- GePd7 (No. 225): ML-DFT (r2SCAN) (remark: without LO-TO splitting) top optical phonon 229 cm-1
- Li3Nb3O12Te (No. 1): ML-DFT (r2SCAN) (remark: without LO-TO splitting) top optical phonon 910 cm-1
- Ac2NaNbO6 (No. 14): ML-DFT (r2SCAN) (remark: without LO-TO splitting) top optical phonon 714 cm-1
- BaH6HfO6 (No. 14): ML-DFT (r2SCAN) (remark: without LO-TO splitting) top optical phonon 3775 cm-1
- Ba2Sr2HfZrO8 (Imm2): ML-r²SCAN0 (remark: without LO-TO splitting) top optical phonon 778 cm-1
- Br2CoFLi (No. 11): ML-r²SCAN+U (remark: without LO-TO splitting) top optical phonon 496 cm-1
- Ca2OSnY (No. 53): ML-DFT (r2SCAN) (remark: without LO-TO splitting) top optical phonon 402 cm-1
- lanthanum tantalate (LaTaO4) (No. 13): ML-DFT (r2SCAN) (remark: without LO-TO splitting) top optical phonon 803 cm-1